Rough figures, taken from calculations and perturbed at random

monoclinic HfO2 (space group P21/c), one Zr atom in place of a host Hf atom paired with a vacancy left by a missing O atom at nearest-neighbour distance by approximate HSE06 -> binding energy with pair and constituents neutral -0.02 eV
wurtzite GaN, Cd on Ga's site next to O on N's site by approximate HSE06 -> binding energy evaluated at mid-gap 0.7 eV
α-Al2O3, -1 state of N_O bound to a nearest-neighbour O vacancy by approximate r2SCAN (remark: At the highest saddle the closed shell isn't the lowest electronic state) -> migration barrier (in all three dimensions) 5.3 eV